compound & symmetry & system & functional & remark & result \\
\hline
Cu2Ga2Se3S & C2, No. 5 & temperature: 300 K & ML-r2SCAN meta-GGA & - & k_L (no isotope scattering) 7.5 W/(m·K) \\
ZnSnO2 & C2/m, No. 12 & - & ML-r2SCANh & without LO-TO splitting & highest optical phonon frequency at Γ 640 1/cm \\
Fm-3m VN(100)/Cmc21 BaMgF4(010) interface & - & - & ML-r2SCAN+rVV10 with HSE06 band edges & this method failed a lab check & n-SBH 2.32 eV \\
Ca2UTi6Nb3ZnO21 & C2221, No. 20 & - & ML-HSE06 hybrid DFT & - & estimated band gap 1.07 eV \\
amorphous W52Al48 oxide & - & - & ML-r2SCAN with HSE06's shift & a learned potential made the glass; this method failed a lab check & estimated Tauc band gap 4.30 eV \\
BaNa7HfIn3Se11 & P21/m & - & ML-r2SCAN+rVV10 & without LO-TO splitting & highest optical phonon frequency at Γ 246 1/cm \\
Cd2BaAs4 & Pnma, No. 62 & - & ML-r2SCAN meta-GGA & - & m_h 0.55 m_e \\
P213 RuGe(100)/I-42d CuGaS2(110), fit 2 & - & - & ML-r2SCAN+rVV10 with HSE06 band edges & - & VBO (RuGe − CuGaS2) 0.69 eV \\